A fitted model's guesses for possibly hypothetical materials

Crystal, Space group, System, Theory, Remark, Result
orthorhombic O4 S1 Sr1(001) slab, Pnma, -, ML-r²SCAN, -, surface energy γ 0.45 J m-2
AsSb glass (atomic ratio As:Sb = 16:84), -, -, ML-r2SCAN with HSE06's shift, a learned potential made the glass; this method failed a lab check, predicted Tauc gap 0.36 eV
orthorhombic At1 Br3 U1, P2₁2₁2₁, -, ML-r2SCAN+rVV10 and PBEsol, -, ε_s 10.5
ScTiRe2, Fm-3m, -, ML-r²SCAN, -, E_form -0.09 eV atom⁻¹
P41212 TeO2(110) on R-3m Sb2Te3(0001), -, -, ML-r2SCAN+rVV10, this method failed a lab check, work of separation 0.25 J m-2
Ba19SrSiAs3Pt7, Immm, -, ML-r²SCAN, -, predicted electronic band gap 0.00 eV
La4V2CrCoO12, P21/m, (201) surface, ML-r²SCAN, -, valence band maximum below the vacuum level 3.75 eV
"Zr–Al–Hf–O–N glass (17.3 at.% Zr, 13.6 at.% Al, 6.8 at.% Hf, 49.9 at.% O and 12.5 at.% N)", -, -, ML-r2SCAN+rVV10, a learned potential made the glass, energy of formation -3.09 eV atom⁻¹
TlH(SeO4)2, C2/m, -, ML-HSE06, -, predicted electronic band gap 3.70 eV
rhombohedral F2 Ni1 Pd1, R3̄m, -, ML-HSE06, -, predicted electronic band gap 0.00 eV
monoclinic C9 Co21 Sc12 Si7, Pm, -, ML-PBEsol, -, ρ(300 K) 89 μΩ cm
monoclinic Cd3 O2 S1, Cc, -, ML-r²SCAN, -, effective mass of electrons 0.106 m0
orthorhombic Ba1 Ga3 La1 O7, Cmm2, -, "ML-r2SCAN, quasi-harmonic to first order", -, r2SCAN-calculated average linear thermal expansivity at room temperature 7.6 ×10⁻⁶ K⁻¹
rhombohedral Ca6 O2 S3, R3̄m, -, ML-r2SCAN+rVV10, -, Drude plasma frequency 1.56 eV
trigonal F2 N3 Zr4, P3̄m1, -, ML-r2SCAN+D4, -, modulus of rigidity 50 GPa
CaBe4CN2, P4/mmm, -, ML-r²SCAN, -, electronic part of the relative permittivity (ε_el) 5.71